Wherever a method is named below, the value is a machine-learned estimate of what it would give, not a calculation or measurement. Some random noise has been added.

For a pair of adjacent defects in germanium comprising the B interstitial and one C atom in place of a host Ge atom, the ML-HSE06 complex binding energy (sum of the two neutral formation energies minus that of the neutral pair) is 3.0 eV.
For the neutral-pair binding energy for substitutional Br on the Si site next to the Pd interstitial in silicon, the ML-HSE06 value is about 1.3 eV.
In this work, the defect-pair binding energy (all species neutral, positive for attraction) for the Ag-on-Ge substitution as a nearest neighbour of a single Ni atom replacing Ge in germanium at the ML-HSE06 level is 0.56 eV.
According to ML-HSE06, the binding energy (neutral pair relative to its separate neutral parts, positive if bound) for the nearest-neighbour configuration of Se on the Ge sublattice and substitutional Hf on the Ge site in Ge equals about 1.2 eV.
For the vacancy-centred BC3V cluster in germanium, we find the ML-HSE06 overall cluster binding energy (all species neutral, positive when more stable than the fully separated parts) to be about 0.3 eV.
This section concerns a single F interstitial trapped by the Mg3V complex in germanium, whose attachment energy (one extra neutral interstitial joining a neutral cluster, positive if bound) in ML-HSE06 is 3.6 eV.
Estimated overall binding energy for a monovacancy with one S and three Sb substituted in its first shell in Si (Fd-3m) (remark: all defects neutral) (ML-HSE06): 7.6 eV.
Property: complex binding energy (sum of the two neutral formation energies minus that of the neutral pair); system: SiGe, ordered as zinc blende (the real alloy is random) containing the Zn interstitial and the Al_i defect as nearest neighbours; ML-HSE06 value: 1.1 eV.
For reference, the ML-HSE06 pairwise binding energy for an extra Ru atom between lattice sites as a nearest neighbour of the Mo interstitial in Si (Fd-3m) (remark: all defects neutral) is 1.0 eV.
Turning to the nearest-neighbour configuration of the Hf_Ge substitutional defect and Bi occupying one Si site in SiGe, the ML-HSE06 neutral binding energy (referenced to the two isolated neutral defects, positive if pairing is favoured) amounts to 1.45 eV.
This section concerns N substituting for Si immediately neighbouring the Ta_i defect in SiGe, whose pair binding energy (energy of the isolated neutral defects minus that of the neutral pair) in ML-HSE06 is 2.6 eV.
In the case of a vacancy with one Al and three Bi on neighbouring lattice sites in germanium (remark: all defects neutral), the cumulative binding energy from ML-HSE06 is 4.96 eV.
